Estimates, from a fitted model

Columns: ML-estimated volume per atom [Å³ per atom]; ML-estimated melting point [kelvins]
InAl3(BO3)4 = 8.8, 1600
Ba$_{7}$CoH$_{6}$N$_{4}$ = 21, 990
I$_{4}$O$_{4}$SiZn$_{4}$ (space group P2$_{1}$/c, No. 14) = 23, 1100
AlBr$_{4}$NSe$_{2}$ = 31, 390
C$_{4}$H$_{2}$BO$_{3}$ = 11.3, 500
K2SnC4O8 = 14.1, 770
InRh$_{2}$Y = 17.9, 1800
AuMg$_{2}$Sc = 19.7, 1200
Br$_{2}$O$_{6}$Sr$_{3}$Te$_{2}$ = 20, 1300
InMoO4 = 12.4, 1600
Ge4IrLi (space group I4/mcm) = 16.3, 1100
Ca2CuSb2 = 26, 1400
B$_{6}$Ce$_{5}$Ir$_{19}$ = 14.8, 2100
MgMnO$_{8}$S$_{2}$ = 11.8, 1100
Bi$_{3}$Br$_{5}$O$_{10}$Te$_{4}$ = 19.8, 830
Mg$_{3}$Mo$_{8}$O$_{21}$Sr$_{2}$ = 11.7, 1700
As$_{4}$BSc$_{9}$ = 19.6, 2000
Hg$_{2}$PPt$_{2}$ = 18.5, 1000
Eu$_{3}$NdO$_{6}$ = 15.4, 2400
S$_{13}$Sb$_{2}$V$_{4}$ = 21, 1000
V$_{1.8}$As$_{0.2}$HgO$_{6}$ = 12.9, 1000
LiNa$_{2}$PS$_{3}$ = 21, 850
Rb3K9(PS4)4 = 28, 970
Na$_{3}$O$_{4}$V (space group C2/m, No. 12) = 13.5, 1200
CaSi$_{2}$H$_{14}$C$_{2}$ = 10.8, 340
Ga9AgS14 = 22, 1300
YbPrGe = 27, 1700
Ag$_{4}$ClEuO$_{6}$ (space group Pnma, No. 62) = 15.2, 900
CdCu$_{3}$W = 14.2, 1200
BNi$_{3}$Sc = 11.3, 1600
K6ScCu3Te6Br3 = 32, 930
Co$_{4}$Ho$_{7}$InSi$_{12}$ (space group P4/m, No. 83) = 17.4, 1600